Estimates for ideal, clean interfaces

Task: estimate the surrogate r2SCAN+rVV10 result for Cmce BaB2Se6(001) on P31c Si3N4(10-10).
Answer: separation work 0.84 J m⁻²

Q: What does surrogate r2SCAN+rVV10 give for trigonal Ti3O (0001)/hexagonal ZrNi3 (10-10)?
A: The separation work is 5.23 J m⁻².

Q: What does surrogate r2SCAN+rVV10 give for cubic PrMg (110)/orthorhombic ScGe (111)?
A: The separation work is 1.76 J m⁻².

Task: estimate the surrogate r2SCAN+rVV10 result for Fm-3m Ir(100) on I4/mmm Sr4As2O(101) (remark: this method failed a lab check: work of separation).
Answer: separation work 2.46 J m⁻²

Task: estimate the surrogate r2SCAN+rVV10 result for P6/mmm TaB2(10-12) on P63mc CuI(11-20) (remark: this method failed a lab check: work of separation).
Answer: separation work 1.57 J m⁻²

Task: estimate the surrogate r2SCAN+rVV10 result for P6/mmm NdGa2(0001) on R32 Ni3Se2(10-11).
Answer: separation work 2.34 J m⁻²

Task: estimate the surrogate r2SCAN+rVV10 result for orthorhombic TiSi (110)/cubic ZrO2 (110) (remark: this method failed a lab check: work of separation).
Answer: separation work 1.7 J m⁻²

Q: What does surrogate r2SCAN+rVV10 give for P63/mmc Ta2GaC(0001) on Pnma MoO3(100) (remark: this method failed a lab check: work of separation)?
A: The separation work is 3.44 J m⁻².

Task: estimate the surrogate r2SCAN+rVV10 result for Li(110) on Ti5Si3(10−10) (Mn5Si3 structure) (remark: this method has passed no lab check, and failed one on pairs that react).
Answer: ideal work of separation (W_sep) 1.97 J m⁻²

Q: What does surrogate r2SCAN+rVV10 give for orthorhombic YSi (010)/rhombohedral YOF (01-12) (remark: this method failed a lab check: work of separation)?
A: The separation work is 1.06 J m⁻².

Q: What does surrogate r2SCAN+rVV10 give for orthorhombic Ga (001)/monoclinic Zn2V2O7 (110) (remark: this method failed a lab check: work of separation)?
A: The separation work is 0.6 J m⁻².

Q: What does surrogate r2SCAN+rVV10 give for hexagonal Nb3S4 (10-10)/monoclinic ZnWO4 (010) (remark: this method failed a lab check: work of separation)?
A: The separation work is 1.18 J m⁻².

Task: estimate the surrogate r2SCAN+rVV10 result for Cmmm Nb5B6(010) on C2 Ni5Ge3(100).
Answer: separation work 4.93 J m⁻²

Task: estimate the surrogate r2SCAN+rVV10 result for monoclinic Sr2Ru3O10 (100)/rhombohedral SbI3 (0001) (remark: this method failed a lab check: work of separation).
Answer: separation work 0.32 J m⁻²

Task: estimate the surrogate r2SCAN+rVV10 result for cubic ZrRh3 (100)/cubic LaPt2 (111).
Answer: separation work 3.93 J m⁻²

Task: estimate the surrogate r2SCAN+rVV10 result for monoclinic Sr2Ru3O10 (10-1)/orthorhombic BaSiO3 (001) (remark: this method failed a lab check: work of separation).
Answer: separation work 0.84 J m⁻²